- VFeSb(110) (F-43m)/SrV(10-10) (P-62m) heterointerface: ML-r2SCAN+rVV10 with HSE06 band edges band offset VBM(film) − VBM(substrate) 0.12 eV